Compound, Space group, System, Functional, Isotropic part of the surface stress tensor (positive for tension) [N/m]
LiYbPd2P2, P-3m1, (01-11) surface, ML-DFT (r2SCAN), 0.8
Y3Zn2Au(103) surface, "P4/mmm, No. 123", -, ML-DFT (r2SCAN), 1.0
Nb2Al3Cu6Pt(101) surface, "Cmmm, No. 65", -, ML-DFT (r2SCAN), 1.9
PdScSeO6(100) surface, "P42nm, No. 102", -, ML-DFT (r2SCAN), 1.3
PrCdGa(11-20) surface, "P-62m, No. 189", -, ML-DFT (r2SCAN), 0.7
LaRu2Ca5(010) surface, "Immm, No. 71", -, ML-DFT (r2SCAN), 0.5
RuAs2(001) surface, "P21/c, No. 14", -, ML-DFT (r2SCAN), 0.1
Ga7Fe3Si3B2(100) surface, "Fmm2, No. 42", -, ML-DFT (r2SCAN), 1.0
VPd2, Immm, (011) surface, ML-DFT (r2SCAN), 1.7
Fe2Ga2C(20-1) surface, "C2/m, No. 12", -, ML-DFT (r2SCAN), 1.3
Na2CO3, P21/m, (11-1) surface, ML-DFT (r2SCAN), 0.4
LaSbSiO6(10-12) surface, "P-31c, No. 163", -, ML-DFT (r2SCAN), 1.5
SeCoRhHo2(100) surface, "I-4m2, No. 119", -, ML-DFT (r2SCAN), 0.9
Y2CSe(10-11) surface, "R-3m, No. 166", -, ML-DFT (r2SCAN), 0.5
HfNb8, C2/m, (11-3) surface, ML-DFT (r2SCAN), 2.2
Y6MnTe2, P-62m, (10-10) surface, ML-DFT (r2SCAN), 0.1